Rough figures, taken from calculations and perturbed at random

4H-SiC, Be at a site normally held by Si paired with Al occupying one Si site at nearest-neighbour distance by approximate HSE06 → binding energy of the -1 complex 0.69 eV
wurtzite GaN [P63mc], Ge_Ga-In_Ga complex by approximate HSE06 → binding energy (positive if they attract) (Ge_Ga(+1) + In_Ga(0) → Ge_Ga–In_Ga(+1)) -0.19 eV
diamond cubic Si [Fd-3m], Au at a Si site paired with Ga substituting for Si by approximate HSE06 → binding energy (positive if they attract) (Au_Si(0) + Ga_Si(-1) → Au_Si–Ga_Si(-1)) 0.49 eV
monoclinic HfO2 [P21/c], La_Hf-W_Hf pair by approximate HSE06 → binding energy, neutral complex from neutral partners 3.76 eV